Rh5TaSc4(105) surface in P4/mmm, #123
functional: ML-DFT (r2SCAN)
work function Φ: 4.04 eV

Cu2GaZnSb4 in P1, #1
functional: ML-HSE06 with spin-orbit coupling
predicted band gap: 0.00 eV

In0.5625Ga0.4375As0.3125Sb0.6875/GaSb heterostructure, pseudomorphic on InP(001)
functional: ML-HSE06 + SOC
remark: this method failed a lab check
ΔE_v (first layer relative to the second layer): -0.06 eV

Cu3Au(111)–1L ZrS3 interface
functional: ML-r²SCAN+rVV10
unrelaxed work of separation W_sep: 1.08 J/m²